{"formula": "LaH2 contact to 6H-SiC(000-1)", "xc": "ML-r2SCAN with HSE06 band edges", "remark": "this method failed a lab check", "ΦBn [eV]": 1.94}